| Crystal | Theory | Remark | Mass per unit volume [g cm⁻³] |
|---|---|---|---|
| Ta₀.₄₃In₀.₃₆Se₀.₂₁ glass | ML-r2SCAN+rVV10 | a learned potential made the glass | 10.40 |
| amorphous Ta42Y31Hf27 oxide | ML-r2SCAN+rVV10 | a learned potential made the glass | 7.69 |
| Fe76Mn10B14 amorphous alloy | ML-DFT (r2SCAN) | a learned potential made the glass | 7.29 |
| W₀.₅₂Ga₀.₃Sn₀.₁₈O₂.₃₇ glass | ML-r2SCAN+rVV10 | a learned potential made the glass | 5.55 |
| amorphous Zr50Al39Si11 oxide | ML-r2SCAN+rVV10 | a learned potential made the glass | 4.36 |
| hafnium lutetium oxynitride glass (Lu/(Hf+Lu) = 0.3, N/(N+O) = 0.18) | ML-r2SCAN+rVV10 | a learned potential made the glass | 9.65 |
| amorphous Al43Si36Cu21 oxide | ML-r2SCAN+rVV10 | a learned potential made the glass | 3.09 |
| Ge₀.₁₄Se₀.₆₅S₀.₂₁ glass | ML-r2SCAN+rVV10 | a learned potential made the glass | 3.74 |
| La₀.₆₈Zr₀.₂₆Si₀.₀₆O₁.₆₆ glass | ML-r2SCAN+rVV10 | a learned potential made the glass | 5.90 |
| Fe₀.₆₇Ti₀.₁₅Mg₀.₀₄P₀.₁₄ glass | ML-DFT (r2SCAN) | a learned potential made the glass | 6.47 |
| amorphous Fe75Si22Ge3 oxide | ML-r2SCAN+rVV10 | a learned potential made the glass | 4.27 |
| Zn₀.₂₈As₀.₀₈Sb₀.₆₄ glass | ML-r2SCAN+rVV10 | a learned potential made the glass | 6.02 |
| Ge₀.₃₆As₀.₁Sb₀.₀₆Se₀.₄₈ glass | ML-r2SCAN+rVV10 | a learned potential made the glass | 4.75 |
| amorphous Ta88Si8Zr4 oxide | ML-r2SCAN+rVV10 | a learned potential made the glass | 6.99 |
| amorphous Fe41P26Co33 | ML-DFT (r2SCAN) | a learned potential made the glass | 7.36 |
| hafnium aluminum zirconium oxynitride glass (Al/(Hf+Al+Zr) = 0.36, Zr/(Hf+Al+Zr) = 0.26, N/(N+O) = 0.38) | ML-r2SCAN+rVV10 | a learned potential made the glass | 6.70 |